Crystal & Space group & Method & Fröhlich polaron constant α of conduction electrons \\
\hline
In2SSe & P-6m2 & ML-r²SCAN+rVV10 and r²SCAN & 0.30 \\
Sr3La4O9 & R3 & ML-DFT (r2SCAN) & 2.7 \\
CsNd$_3$GeS$_7$ & P6$_3$, no. 173 & ML-DFT (r2SCAN) & 2.0 \\
LiIn$_3$As$_2$Se$_2$ & P$\bar{4}$m2, no. 115 & ML-DFT (r2SCAN) & 0.21 \\
BaRaAs$_2$F$_{14}$ & C2/c, no. 15 & ML-DFT (r2SCAN) & 6 \\
potassium lithium indium bromide K$_2$LiIn$_3$Br$_{12}$ & P$\bar{4}$2$_1$m, no. 113 & ML-DFT (r2SCAN) & 3.6 \\
SrMgAmBiO$_6$ & Pc, no. 7 & ML-DFT (r2SCAN) & 5 \\
Sr5P3IF4 & P-1 & ML-r²SCAN+rVV10 and r²SCAN & 3.2 \\
strontium gallium nickel selenide Sr$_3$Ga$_8$NiSe$_{16}$ & Fddd, no. 70 & ML-DFT (r2SCAN) & 2.8 \\
sodium gold phosphide Na$_2$AuP & Cmcm, no. 63 & ML-DFT (r2SCAN) & 0.5 \\
gold yttrium oxide Au$_3$YO$_6$ & P$\bar{1}$, no. 2 & ML-DFT (r2SCAN) & 2.5 \\
Pb4ZrTiO12 & Cmmm & ML-DFT (r2SCAN) & 1.1 \\